Task: estimate the ML-HSE06+SOC result for the SiGe (Ge content 87.5%)/Si0.875Ge0.03125Sn0.09375 heterojunction on Si0.9375Ge0.0625(001) (remark: this method failed a lab check).
Answer: conduction band offset ΔE_c (positive if lower in Si0.125Ge0.875) -0.36 eV

Q: What does ML-PBEsol+U give for YSO4 (#15)?
A: The high-frequency dielectric constant ε_∞ is 3.36.

Q: What does an ML model of a dielectric-dependent hybrid+SOC give for β-Al0.5In0.5GaO3/β-AlGaO3 on β-Ga2O3(−201) (remark: this method failed a lab check)?
A: The conduction band offset ΔE_c (positive if lower in β-Al0.5In0.5GaO3) is 0.73 eV.

Q: What does ML-DFT-r2SCAN give for Y2Mo2P7Ir16Os2 (P6/mmm)?
A: The predicted bandgap is 0.00 eV.

Q: What does ML-HSE06+SOC give for the InGaAs (In content 75%)/AlGaAs (Al content 81.25%) heterojunction on GaP(001) (remark: this method failed a lab check)?
A: The conduction band offset ΔE_c (positive if lower in In0.75Ga0.25As) is 0.44 eV.

Q: What does ML-r2SCAN+rVV10 give for SnSe2 monolayer in contact with CoSi2 (110)?
A: The work per unit area to rigidly separate the interface is 3.51 J/m².

Q: What does ML-r2SCAN+rVV10 give for amorphous Si93Ge7 oxide (remark: a learned potential made the glass)?
A: The tensile modulus is 66 GPa.

Q: What does ML-r2SCAN+rVV10 give for amorphous 88.7GeO2·8.2CaO·3.1P2O5 (remark: a learned potential made the glass)?
A: The mass density (ρ) is 3.72 g/cm³.